Learned estimates of DFT results for materials that may not exist (not simulated directly)

Sc3AgGeSe7 [Pm, No. 6] by ML-r²SCAN+rVV10 -> mean electron effective mass 0.63 electron masses
KYGa3AtCl10 [P2_12_12, No. 18] by ML-r²SCAN+rVV10 -> estimated band gap 3.40 eV
monolayer MoSi2N4 on As(01-12) by ML-r²SCAN+rVV10 -> unrelaxed work of separation 0.32 J/m²
Be2Si2AsP3 [C2, No. 5], Se at the P position by ML-DD-RSH-CAM (remark: further charges may be stable) -> transition level above valence band (0/-1) 2.01 eV
Ba5As4P4 [C2/m, No. 12] by ML-HSE06 with spin-orbit coupling where it matters, averaged at 300 K, over all directions -> mean hole mass in HSE06 0.80 mₑ
LaC2 in contact with GaN(0001) by ML-r²SCAN with HSE06 band edges (remark: this method failed a lab check) -> electron barrier 0.40 eV
Mg3Sb4As2H18I6 [C2, No. 5] by ML-r²SCAN+rVV10 -> hole mass 1.90 m_e
a-Al2O3 covered by crystalline Mo3Ta by ML-DFT (r2SCAN) (remark: a learned potential made the glass; this method failed a lab check) -> effective work function 4.19 eV
Y4NiPt3 intermetallic [Pm, No. 6], (10-1) slab by ML-DFT (r2SCAN) -> work function 3.20 eV
Mo2Sb2O7 [Fd-3m, No. 227] by ML-DFT (r2SCAN) -> formation energy -1.57 eV per atom
Zr4Rh3Cu intermetallic [Pmmm, No. 47] by ML-DFT (r2SCAN) -> formation energy -0.63 eV per atom
Os(0001) deposited on SrO(001) by ML-r²SCAN+rVV10 with HSE06 band edges -> electron barrier 2.77 eV